NiSiF₆ in R3̄
functional: ML-r²SCAN
E_coh per atom: 4.8 eV per atom

Zn₀.₄₃₇₅Cd₀.₅₆₂₅Se/Cd₀.₂₅Mg₀.₇₅S₀.₆₈₇₅Se₀.₃₁₂₅ (substrate: InP(001))
functional: ML-HSE06 with spin–orbit coupling
estimated band gap of Cd₀.₂₅Mg₀.₇₅S₀.₆₈₇₅Se₀.₃₁₂₅: 3.3 eV